Estimates only: a machine-learned model predicted what each named method would give, and no value below is a calculation or measurement. Some random noise has been added.

In the case of interstitial Co placed at the Ga-on-SiGe(110) interface (remark: an idealized interface), the interfacial segregation energy (energy at the preferred interface site, taking the semiconductor interior as zero) from ML-r2SCAN is -2.78 eV.
Estimated dopant segregation energy (best interface site relative to the semiconductor interior, negative if the interface is preferred) for Zn at an interstitial site at the Ca2N (relaxed from COD 2200084)/Si(111) interface (remark: an idealized interface) (ML-r2SCAN): about -2.2 eV.
According to ML-HSE06, the binding energy (neutral pair relative to its separate neutral parts, positive if bound) for an adsorbed F atom immediately neighbouring La on the W sublattice in 1L WS2 equals about 2.3 eV.
If ML-HSE06 is used for a S_N-Cu_i pair in GaN, the resulting binding energy (positive if they attract) (between neutral defects) is 0.5 eV.
Note that the ML-r2SCAN segregation energy per dopant atom for Sb occupying one Si site placed at the Mg-on-Si(001) interface (remark: an idealized interface) is about -0.86 eV.
Turning to a H_Ge-Sb_Ge pair in diamond-cubic germanium (Fd-3m, #227), the ML-HSE06 binding energy for neutral pair from neutral constituents (> 0 is attractive) amounts to 1.5 eV.
In the case of a single S atom replacing Si at an interface site in the Rh2Sn/Si(111) stack (remark: an idealized interface), the segregation energy (dopant energy at the best interface site minus that inside the semiconductor) from ML-r2SCAN is -1.9 eV.
